formula	space group	case	theory	remark	result
BaNdInO4	P21/c	-	ML-r²SCAN	-	electron effective mass 0.44 mₑ
BCo2	C2/m	migration of the cobalt vacancy, path: the easiest	ML-r²SCAN on a learned potential's paths	-	E_mig 1.73 eV
CoSi2(111)/1L-WS2 contact	-	-	ML-r²SCAN+rVV10 with HSE06 band edges	this method failed a lab check	n-type barrier height 1.32 eV
AlB4Ti (103)	Immm	-	ML-r²SCAN	-	surface formation energy 2.29 J/m2
AlBa7O48Ta16	P1	-	ML-HSE06	-	predicted band gap 1.16 eV
ReB2 on GaP(001)	-	-	ML-r²SCAN	-	interface energy per unit area 2.58 J/m2
As4Co6Mg	P-6m2	neutral V_{Mg}, Mg-rich chemical potentials	ML-r²SCAN	-	formation energy E_f 1.09 eV
Mg2S3Zn (100)	Cmc21	-	ML-r²SCAN	-	surface formation energy 0.55 J/m2
Fe8Hf3Ni (21-31)	R3m	-	ML-r²SCAN	-	surface formation energy 2.54 J/m2
MgMo2O12P2	P21/c	-	ML-r²SCAN	-	high-frequency dielectric constant ε_∞ 3.30
PtPb4/BAs(001) interface	-	-	ML-r²SCAN with HSE06 band edges	this method failed a lab check	n-type barrier height 1.39 eV
Ba4Ca2GaSb5Si (-212)	P-1	from the bulk band edges	ML-r²SCAN+rVV10	-	valence band maximum below the vacuum level 3.46 eV
Fe2SbRuO6	R3	-	ML-r²SCAN+U	-	formation energy -1.43 eV/atom
a-La–Mg–O–N (42.5 at.% La, 4.2 at.% Mg, 24 at.% O and 29.3 at.% N)	-	-	ML-r²SCAN+rVV10	a learned potential made the glass	dens. 5.91 g cm⁻³
normal spinel Ga2MnO4	-	-	ML-r²SCAN+U, with HSE06's ε∞	-	static dielectric constant ε_0 10.6
BK2Mg2O10Ta	P21	-	ML-r²SCAN	-	predicted band gap 3.90 eV
Mn3Pt/Al2O3 gate stack, interfacial oxygen 2 nm⁻²	-	-	ML-r²SCAN	a learned potential made the glass	unrelaxed work of adhesion 1.97 J/m2
La2MgS3	P-3m1	-	ML-r²SCAN	-	bulk modulus B 76 GPa
Ta4Be3Cr6N11	I-42m	(101) surface	ML-r²SCAN	-	work function Φ 3.97 eV
Ag5Mg6	Immm	-	ML-r²SCAN	-	predicted band gap 0.00 eV
orthorhombic Bi2TeO5(100)/tetragonal ScVO4(110) stack	-	-	ML-r²SCAN+rVV10 with HSE06 band edges	-	ΔE_v (Bi2TeO5 relative to ScVO4) 1.65 eV
a-GaAsSe (atomic ratio Ga:As:Se = 40:5:55)	-	-	ML-r²SCAN+rVV10	a learned potential made the glass	Young's modulus E 39.0 GPa
amorphous Zr65K35 oxide	-	-	ML-r²SCAN with HSE06's shift	a learned potential made the glass; this method failed a lab check	predicted Tauc optical gap 5.18 eV
Ru4Te5Y5	P4/n	-	ML-r²SCAN	-	modulus of rigidity 39.9 GPa
Cr3O24Te3WZn6	Pnnm	-	ML-r²SCAN	-	electron effective mass 9.3 mₑ
Mo3Os on AlGaAs2(001)	-	-	ML-r²SCAN	-	interface energy per unit area 1.41 J/m2
K4LiPa3S8	R-3m	-	ML-r²SCAN+rVV10	-	modulus of rigidity 24.7 GPa
Co2Cu9Eu	P6/mmm	migration of the europium vacancy, path: the easiest	ML-r²SCAN on a learned potential's paths	-	E_mig 1.75 eV
C3O9Rb2Sr2	I213	-	ML-r²SCAN	-	effective mass (holes) 14.5 mₑ
Ba2IrO5	Pnma	Ba_{Ir}	ML-r²SCAN with HSE06 band edges	further charges may be stable	(0/+) donor level above the valence band 0.84 eV
a-Ti–Hf–O (21.3 at.% Ti, 12 at.% Hf and 66.7 at.% O)	-	-	ML-r²SCAN	a learned potential made the glass	static dielectric constant ε_0 25.7
BBa2BiO6	P21/c	-	ML-HSE06	-	high-frequency dielectric constant ε_∞ 3.97